RbK2MgCl5 [Immm] by ML-r²SCAN+rVV10 → hole mass 2.8 m_e
monoclinic C4H12I4PtS2 [P21/c] by ML-r²SCAN+rVV10 → hole mass 2.6 m_e
monoclinic ordered GeTe0.25Se0.75 [Pm] by ML-r²SCAN+rVV10 → hole mass 0.3 m_e
trigonal KRbMnF6 [P-3m1] by ML-r2SCAN → hole mass 17 m_e
trigonal HInMoF6 [P-31c] by ML-r²SCAN+U → hole mass 5 m_e
Cs3CuCl5 [Ibam] by ML-r²SCAN+rVV10 → hole mass 6 m_e
C4H2N5O6Rb [Pc] by ML-r²SCAN+rVV10 → hole mass 14 m_e
cubic La12SiO20 [I23] by ML-r2SCAN → hole mass 4 m_e
monoclinic Rb2TcF2Cl4 [C2/m] by ML-r²SCAN+rVV10 → hole mass 8 m_e
Ba6OS5 [C2/m] by ML-r²SCAN+rVV10 → hole mass 1.3 m_e
monoclinic Y2NiCoO6 [P21/c] by ML-r²SCAN+U → hole mass 1.1 m_e
orthorhombic Sn2O3 (tin sesquioxide) [Pbca] by ML-r²SCAN+U → hole mass 1.2 m_e
tetragonal Cd3(PO4)2 (cadmium orthophosphate) [I4] by ML-r²SCAN+rVV10 → hole mass 2.9 m_e
orthorhombic ordered Mg0.5Cd0.5S [Pna21] by ML-r²SCAN+rVV10 → hole mass 1.6 m_e
Cd3SeS2 [Immm] by ML-HSE06 with spin-orbit coupling where it matters, averaged at 300 K, over all directions → mean hole mass in HSE06 0.5 mₑ
monoclinic KPuF6 [C2/m] by ML-r²SCAN+rVV10 → hole mass 20 m_e